amorphous Ba61Ti23Hf16 oxide by ML-r2SCAN+rVV10 (remark: a learned potential made the glass) → E_form -3.33 eV/atom
a-Zn₂₄.₈Hf₆.₈Ga₆.₈Sn₄.₃O₅₇.₃ by ML-r2SCAN+rVV10 (remark: a learned potential made the glass) → E_form -2.09 eV/atom